Li(110) bonded to LiYF₄(101) by ML-r²SCAN+rVV10 (remark: this method failed a lab check) → work of adhesion (at most twice the metal's surface energy) 0.6 J/m²
Ca(001) on SnO2-ended BaSnO3(001) (cubic perovskite structure) by ML-r²SCAN+rVV10 (remark: this method failed a lab check) → work of adhesion (at most twice the metal's surface energy) 1.3 J/m²
Ta(110) bonded to WO₃(010) by ML-r²SCAN+rVV10 (remark: this method failed a lab check) → work of adhesion (at most twice the metal's surface energy) 2.4 J/m²
Pd(111) on Al-ended Ti3AlC2(0001) (312 MAX structure) by ML-r²SCAN+rVV10 (remark: this method failed a lab check) → work of adhesion (at most twice the metal's surface energy) 3.9 J/m²
V(110) on Pd2Si(10−11) (Fe2P structure) by ML-r²SCAN+rVV10 (remark: this method failed a lab check) → work of adhesion (at most twice the metal's surface energy) 3.8 J/m²
Y(0001) bonded to YF₃(010) by ML-r²SCAN+rVV10 (remark: this method failed a lab check) → work of adhesion (at most twice the metal's surface energy) 0.9 J/m²
RuAl(110) bonded to TiN(110) by ML-r²SCAN+rVV10 (remark: this method failed a lab check) → work of adhesion (at most twice the metal's surface energy) 3.6 J/m²
Sb(0001) bonded to ZrO2-terminated BaZrO₃(001) by ML-r²SCAN+rVV10 (remark: this method failed a lab check) → work of adhesion (at most twice the metal's surface energy) 0.38 J/m²
Pd(001) bonded to NiSi₂(110) by ML-r²SCAN+rVV10 (remark: this method failed a lab check) → work of adhesion (at most twice the metal's surface energy) 4.1 J/m²
Ta(110) bonded to Nb₂C(0001) by ML-r²SCAN+rVV10 (remark: this method failed a lab check) → work of adhesion (at most twice the metal's surface energy) 5 J/m²
Ga(010) bonded to B₂O₃(011̄1) by ML-r²SCAN+rVV10 (remark: this method failed a lab check) → work of adhesion (at most twice the metal's surface energy) 0.23 J/m²
RuAl(110) bonded to Ta₂Si(101) by ML-r²SCAN+rVV10 (remark: this method failed a lab check) → work of adhesion (at most twice the metal's surface energy) 4.6 J/m²